Estimates from a network trained on simulations for known or invented materials (not calculations):

Formula & Space group & System & Method & Result \\
\hline
Ag2Na2S4Ti & I-42m, tetragonal & - & ML-r2SCAN shifted to the HSE06 gap & refractive index at 589 nm (along c) 2.36 \\
K3Se6Sr2U & C2/m, monoclinic & T = 300 K & ML-r2SCAN+rVV10 & median lifetime (heat carriers) 12.6 ps \\